Estimates, from a fitted model

# ML-estimated in-plane lattice constant [angstroms]; ML-estimated formation enthalpy [eV/at.]; ML-estimated average volume per atom [Å³]
YbCu4.5Al7.5 (space group I4/mmm) 8.85 -0.29 15.4
HfCu3.45Zn1.55 (space group F-43m) 7.68 -0.20 13.9
Ga0.96Te0.04 (space group I4/mmm) 8.68 -0.07 19.4
Ge(HgS2)2 (space group I-4) 6.086 -0.35 23
Dy4BiPt (space group F-43m) 10.42 -0.89 27
Mn0.5Ni0.5HfF6 (space group Fm-3m) 8.38 -3.47 15.4
ZnFe6Ge6 (space group P6/mmm) 5.037 -0.13 13.6
Tc0.1B2W0.9 (space group P63/mmc) 3.040 -0.36 9.0